{"formula": "Hf3Ge", "sg": "P42/n", "xc": "ML-r²SCAN+rVV10", "atomic volume [Å³/atom]": 20.0}
{"formula": "LiN3", "sg": "I4/mcm", "xc": "ML-r2SCAN", "minimum lattice thermal conductivity [W/m·K]": 1.53}
{"formula": "Fe3Ru(SO4)6", "sg": "R3", "xc": "ML-r²SCAN+U", "estimated band gap including spin-orbit coupling [eV]": 0.77}
{"formula": "K10Rb5In21", "sg": "P4/mmm", "xc": "ML-r2SCAN", "bulk modulus B [GPa]": 13}
{"formula": "RbSr7HgBiSb4", "sg": "I-42d", "xc": "ML-r²SCAN+rVV10", "energy spacing of the two uppermost valence bands [eV]": 0.011}
{"formula": "La5CuSn3Se11", "sg": "C2/m", "xc": "ML-r²SCAN+rVV10 shifted to the HSE06 gap", "refractive-index anisotropy at 589 nm": 0.28}
{"formula": "Be3Al8In4S21", "sg": "P-1", "xc": "ML-r²SCAN+rVV10 shifted to the HSE06 gap", "Abbe's number": 17.0}
{"formula": "Sc2NaVCl6", "sg": "Fm-3m", "xc": "ML-r²SCAN+rVV10", "energy separation to the next valence band of the same spin [eV]": 0.005}